Surrogate-model predictions

| Formula | Method | Remark | Ideal work of separation (W_sep) [J/m^2] |
|---|---|---|---|
| Fm-3m ThSe(100) on I41/amd LuPO4(110) | estimated r2SCAN+rVV10 | this method failed a lab check: work of separation | 0.8 |
| film of VRh3(100) on MoP(0001) | estimated r2SCAN+rVV10 | - | 5.8 |
| film of HoTe(100) on monoclinic Ga2O3(100) | estimated r2SCAN+rVV10 | this method failed a lab check: work of separation | 0.8 |
| P-6m2 MoC(11-20) on Pm-3m ScAl3(111) | estimated r2SCAN+rVV10 | - | 4 |
| Pm-3m CoAl(100) on Cmc21 Gd3GaO6(110) | estimated r2SCAN+rVV10 | this method failed a lab check: work of separation | 2 |
| film of YScO3(100) on hexagonal GaN(10-10) | estimated r2SCAN+rVV10 | - | 2.1 |
| film of Ge4As2Te7(0001) on CaSO4(001) | estimated r2SCAN+rVV10 | - | 0.2 |
| film of ScNi2(111) on hexagonal BN(0001) | estimated r2SCAN+rVV10 | this method failed a lab check: work of separation | 1 |